Within ML-r2SCAN+rVV10, a-Hf–Sc–O–N (22.3 at.% Hf, 17.5 at.% Sc, 39.2 at.% O and 21.1 at.% N) (remark: a learned potential made the glass) is found to have an E of 154 GPa.
Within ML-r2SCAN+rVV10, a-BiSe (atomic ratio Bi:Se = 93:7) (remark: a learned potential made the glass) is found to have an E of 27.4 GPa.
amorphous Si36Ta31Al18La15 oxide was studied in ML-r2SCAN+rVV10 (remark: a learned potential made the glass), where its E equals 78 GPa.
a-GaTe (atomic ratio Ga:Te = 15:85) was studied in ML-r2SCAN+rVV10 (remark: a learned potential made the glass), where its E equals 20.7 GPa.